Predictions of a model fitted to DFT for materials that may not exist

| crystal | space group | case | theory | remark | transition level above valence band (+1/0) [eV] |
|---|---|---|---|---|---|
| Ba3MgTa2O9 | P-3m1 | Ir on Ta's site | ML-HSE | further charges may be stable | 0.92 |